Estimated by a model fitted to DFT

Crystal & Space group & Case & Method & Remark & Result \\
\hline
β-silicon nitride & - & C substitutional on Si next to a Na substitutional on Si & surrogate HSE06 hybrid DFT & - & association energy (positive means attraction) for C_{Si} (q = 0) + Na_{Si} (q = 0) → (C_{Si}-Na_{Si}) (q = 0) 1.95 eV \\
cubic diamond (carbon) & - & I substitutional next to interstitial F & estimated HSE06 hybrid DFT & - & association energy (positive means attraction) for I_{C} (q = -1) + F_{i} (q = -1) → (I_{C}-F_{i}) (q = -2) 0.23 eV \\
4H-silicon carbide & - & As substitutional on Si next to a Se substitutional on C & surrogate HSE06 hybrid DFT & shallow levels aren't counted & donor level (+/0) below Ec 0.1 eV \\
2H-aluminum nitride & - & Nb substitutional on Al next to the N self-interstitial & ML-estimated HSE06 hybrid DFT & shallow levels aren't counted & acceptor level (0/-) above Ev 3.79 eV \\
Al2O3 & C2/m & P migration by the vacancy mechanism, θ-phase, on O's site, paired with a vacancy of O, charge +1 & estimated HSE06 hybrid DFT & - & migration barrier 2.77 eV \\
diamond cubic Si & Fd-3m & Pd on Si's site next to interstitial O & ML-predicted HSE06 hybrid DFT & shallow levels aren't counted & acceptor level (0/-) above Ev 0.94 eV \\
sinoite (disilicon dinitride oxide) & - & interstitial Cl next to interstitial Cr & ML-HSE06 hybrid DFT & shallow levels aren't counted & acceptor level (0/-) above Ev 4.37 eV \\
rock-salt magnesium oxide & - & C substitutional on Mg next to an O vacancy defect & ML-HSE06 hybrid DFT & - & association energy (positive means attraction) for C_{Mg} (q = +2) + Vac_{O} (q = +2) → (C_{Mg}-Vac_{O}) (q = +4) -0.2 eV \\